Surrogate-model predictions

{"formula": "film of Ti(0001) on YB-terminated aluminium diboride-type YB2(11−21)", "xc": "surrogate r2SCAN+rVV10", "remark": "this method has passed no lab check, and failed one on pairs that react", "work of separation [J m-2]": 4}
{"formula": "cubic TaN(100)/Nb2GaC(0001)", "xc": "surrogate r2SCAN+rVV10", "work of separation [J m-2]": 3.9}
{"formula": "Pm-3m YbIn(110) on Pnma NiSi(111)", "xc": "surrogate r2SCAN+rVV10", "work of separation [J m-2]": 2.7}
{"formula": "Fe2B(101)/LaZn5(10-10)", "xc": "surrogate r2SCAN+rVV10", "work of separation [J m-2]": 3}
{"formula": "Ti8C5(01-12)/V3B4(001)", "xc": "surrogate r2SCAN+rVV10", "work of separation [J m-2]": 6}
{"formula": "bcc W(100)/hexagonal NbN(10-10)", "xc": "surrogate r2SCAN+rVV10", "work of separation [J m-2]": 4}
{"formula": "Pmmn CuTe(001) on P4/nmm HfSiS(001)", "xc": "surrogate r2SCAN+rVV10", "work of separation [J m-2]": 0.3}
{"formula": "Co2MnSi(211)/In(101)", "xc": "surrogate r2SCAN+rVV10", "work of separation [J m-2]": 2.4}